* β-Al0.75In0.25GaO3/β-(Al0.75Ga0.25)2O3 interface, (010) orientation, at the in-plane lattice constant of β-Al0.75Ga1.25O3: an ML model of a dielectric-dependent hybrid+SOC (remark: this method failed a lab check) valence band lineup (β-Al0.75In0.25GaO3 measured from β-Al1.5Ga0.5O3) 0.18 eV
* β-Ga2O3/β-(Al0.75In0.25)2O3 interface, (001) orientation, at the in-plane lattice constant of β-AlGaO3: an ML model of a dielectric-dependent hybrid+SOC (remark: this method failed a lab check) valence band lineup (β-Ga2O3 measured from β-Al1.5In0.5O3) 0.17 eV
* β-AlGaO3/β-Al0.75In0.25GaO3 interface, (−201) orientation, at the in-plane lattice constant of β-Al0.25In0.25Ga1.5O3: an ML model of a dielectric-dependent hybrid+SOC (remark: this method failed a lab check) valence band lineup (β-AlGaO3 measured from β-Al0.75In0.25GaO3) -0.19 eV
* PbZr0.25Sn0.75O3/YScO3 interface, (001) orientation, at the in-plane lattice constant of BaSnO3: an ML model of a dielectric-dependent hybrid+SOC (remark: this method failed a lab check) valence band lineup (PbZr0.25Sn0.75O3 measured from YScO3) 0.42 eV
* K0.5Ag0.5NbO3/PbTiO3 interface, (001) orientation, at the in-plane lattice constant of LaAl0.75In0.25O3: an ML model of a dielectric-dependent hybrid+SOC (remark: this method failed a lab check) valence band lineup (K0.5Ag0.5NbO3 measured from PbTiO3) -0.64 eV
* PbSnO3/BiSc0.5Lu0.5O3 interface, (001) orientation, at the in-plane lattice constant of LaGaO3: an ML model of a dielectric-dependent hybrid+SOC (remark: this method failed a lab check) valence band lineup (PbSnO3 measured from BiSc0.5Lu0.5O3) -0.37 eV
* BaSnO3/BaSn0.5Ge0.5O3 interface, (001) orientation, at the in-plane lattice constant of BaSnO3: an ML model of a dielectric-dependent hybrid+SOC (remark: this method failed a lab check) valence band lineup (BaSnO3 measured from BaSn0.5Ge0.5O3) -0.44 eV
* SrHf0.5Ti0.5O3/PbTiO3 interface, (001) orientation, at the in-plane lattice constant of K0.5Ag0.5TaO3: an ML model of a dielectric-dependent hybrid+SOC (remark: this method failed a lab check) valence band lineup (SrHf0.5Ti0.5O3 measured from PbTiO3) -1.35 eV
* β-(Al0.625Ga0.375)2O3/β-(Al0.75In0.25)2O3 interface, (010) orientation, at the in-plane lattice constant of β-Al0.75In0.5Ga0.75O3: an ML model of a dielectric-dependent hybrid+SOC (remark: this method failed a lab check) valence band lineup (β-Al1.25Ga0.75O3 measured from β-Al1.5In0.5O3) 0.20 eV
* SrZr0.5Ti0.5O3/CaZr0.75Ti0.25O3 interface, (001) orientation, at the in-plane lattice constant of SrZr0.5Ti0.5O3: an ML model of a dielectric-dependent hybrid+SOC (remark: this method failed a lab check) valence band lineup (SrZr0.5Ti0.5O3 measured from CaZr0.75Ti0.25O3) 0.14 eV
* PbHf0.75Ti0.25O3/Sr0.5Pb0.5Hf0.75Sn0.25O3 interface, (001) orientation, at the in-plane lattice constant of CaSnO3: an ML model of a dielectric-dependent hybrid+SOC (remark: this method failed a lab check) valence band lineup (PbHf0.75Ti0.25O3 measured from Sr0.5Pb0.5Hf0.75Sn0.25O3) 0.19 eV
* SrZr0.5Ti0.5O3/LaAl0.25Sc0.75O3 interface, (001) orientation, at the in-plane lattice constant of PbTiO3: an ML model of a dielectric-dependent hybrid+SOC (remark: this method failed a lab check) valence band lineup (SrZr0.5Ti0.5O3 measured from LaAl0.25Sc0.75O3) -0.22 eV
* BiScO3/PbHfO3 interface, (001) orientation, at the in-plane lattice constant of PbZr0.25Sn0.75O3: an ML model of a dielectric-dependent hybrid+SOC (remark: this method failed a lab check) valence band lineup (BiScO3 measured from PbHfO3) -0.17 eV
* LaInO3/Ba0.5Ca0.5TiO3 interface, (001) orientation, at the in-plane lattice constant of PrScO3: an ML model of a dielectric-dependent hybrid+SOC (remark: this method failed a lab check) valence band lineup (LaInO3 measured from Ba0.5Ca0.5TiO3) -0.07 eV
* β-Al0.25In0.5Ga1.25O3/β-(Al0.625Ga0.375)2O3 interface, (−201) orientation, at the in-plane lattice constant of β-Ga2O3: an ML model of a dielectric-dependent hybrid+SOC (remark: this method failed a lab check) valence band lineup (β-Al0.25In0.5Ga1.25O3 measured from β-Al1.25Ga0.75O3) 0.64 eV
* SrSn0.75Ti0.25O3/KTaO3 interface, (001) orientation, at the in-plane lattice constant of Ba0.5Sr0.5TiO3: an ML model of a dielectric-dependent hybrid+SOC (remark: this method failed a lab check) valence band lineup (SrSn0.75Ti0.25O3 measured from KTaO3) -0.21 eV
* BiScO3/K0.5Na0.5SbO3 interface, (001) orientation, at the in-plane lattice constant of GdScO3: an ML model of a dielectric-dependent hybrid+SOC (remark: this method failed a lab check) valence band lineup (BiScO3 measured from K0.5Na0.5SbO3) 1.35 eV
* BaHf0.5Ti0.5O3/PbTiO3 interface, (001) orientation, at the in-plane lattice constant of La0.5Bi0.5In0.5Y0.5O3: an ML model of a dielectric-dependent hybrid+SOC (remark: this method failed a lab check) valence band lineup (BaHf0.5Ti0.5O3 measured from PbTiO3) -0.97 eV
* β-(Al0.375Ga0.625)2O3/β-(In0.25Ga0.75)2O3 interface, (−201) orientation, at the in-plane lattice constant of β-Al0.75In0.25GaO3: an ML model of a dielectric-dependent hybrid+SOC (remark: this method failed a lab check) valence band lineup (β-Al0.75Ga1.25O3 measured from β-In0.5Ga1.5O3) -0.42 eV
* SrSn0.25Ti0.75O3/CaSnO3 on GdScO3(001): an ML model of a dielectric-dependent hybrid+SOC (remark: this method failed a lab check) valence band lineup (SrSn0.25Ti0.75O3 measured from CaSnO3) 0.79 eV
* β-(In0.125Ga0.875)2O3/β-AlIn0.25Ga0.75O3 interface, (001) orientation, at the in-plane lattice constant of β-Al0.5In0.5GaO3: an ML model of a dielectric-dependent hybrid+SOC (remark: this method failed a lab check) valence band lineup (β-In0.25Ga1.75O3 measured from β-AlIn0.25Ga0.75O3) 0.12 eV
* AgTaO3/PbTiO3 interface, (001) orientation, at the in-plane lattice constant of CaHf0.5Sn0.5O3: an ML model of a dielectric-dependent hybrid+SOC (remark: this method failed a lab check) valence band lineup (AgTaO3 measured from PbTiO3) -0.55 eV
* AgNbO3/PbTiO3 on PrScO3(001): an ML model of a dielectric-dependent hybrid+SOC (remark: this method failed a lab check) valence band lineup (AgNbO3 measured from PbTiO3) -0.27 eV
* β-Al0.75In0.5Ga0.75O3/β-Al1.25In0.5Ga0.25O3 on β-Ga2O3(001): an ML model of a dielectric-dependent hybrid+SOC (remark: this method failed a lab check) valence band lineup (β-Al0.75In0.5Ga0.75O3 measured from β-Al1.25In0.5Ga0.25O3) 0.22 eV